According to ML-HSE06 with spin–orbit coupling, the In0.3125Ga0.6875As0.25Sb0.75–ZnTe heterointerface grown on In0.625Al0.375As(001) (remark: this method failed a lab check) has a VBO (In0.3125Ga0.6875As0.25Sb0.75 relative to ZnTe) of 0.71 eV.

At the ML-r2SCAN+rVV10 level, glassy Ti0.87Te0.13O2 (remark: a learned potential made the glass) shows a density ρ of 4.17 g/cm³.

At the ML-r2SCAN with HSE06 band edges level, interstitial tellurium in monoclinic Cs5ReTe6 (C2/m) (growth conditions giving the lowest defect formation energy) (remark: further charges may be stable) shows a defect formation energy with E_F halfway between the VBM and CBM of 0.86 eV.

According to ML-r2SCAN, monoclinic Ca3BaAg2 (C2/m) has a Drude plasma energy ħΩ_p of 2.57 eV.

At the ML-r2SCAN level, orthorhombic Ti15Cr7Pd35Se15 (Pnma) shows a bulk modulus K of 121 GPa.

At the ML model of the study of a defect (r2SCAN, against HSE06's band edges) level, interstitial Se in CaIn2P2 (P-6m2) (remark: further charges may be stable) shows an E_f(defect) at E_F = (E_V + E_C)/2 for the most favorable chemical potentials of 2.64 eV.

At the ML-r2SCAN level, CrSi on AlGaAs2(001) shows a specific interfacial energy of 1.88 J/m^2.

At the ML-r2SCAN level, rhombohedral Na2Nb2MoS6 (R32) shows a static dielectric constant of 12.3.

According to ML-r2SCAN+rVV10 with HSE06 band edges, Pnma LaYO3(001) on P-3m1 SrMg2Sb2(0001) has a VBO (LaYO3 relative to SrMg2Sb2) of -2.92 eV.

According to ML-r2SCAN+rVV10 with HSE06 band edges, the antifluorite K2Te(111)/cubic BaS(100) interface has a VBO (K2Te relative to BaS) of 0.63 eV.

According to ML-r2SCAN+rVV10, glassy TeO2-BaO-GeO2-Al2O3 (30.6 mol% BaO, 11.2 mol% GeO2 and 2 mol% Al2O3, balance TeO2) (remark: a learned potential made the glass) has a density ρ of 5.21 g/cm³.

At the ML model of the study of adsorption in HSE06+D4 (starting from r2SCAN's structures) level, tetragonal UPtAs2(102) surface (P4/nmm) shows a HSE06-D4 adsorption energy of CO of -1.18 eV.

According to ML-r2SCAN+rVV10, orthorhombic In2Ga3N3S3(001) surface (Pmm2) has a surface energy of 0.76 J/m^2.

According to ML-r2SCAN, rhombohedral Tm4Ni2ScGe4(11-20) surface (R3m) has a workfunction of 3.66 eV.

According to ML-r2SCAN+rVV10 with HSE06 band edges, an Al(100) contact to 1L-WSSe (S side down) (remark: this method failed a lab check) has an E_c − E_F at the interface of 0.51 eV.

At the ML-r2SCAN level, orthorhombic SrMg18Ag6Pt6 (Cmmm) shows a Drude plasma energy ħΩ_p of 4.78 eV.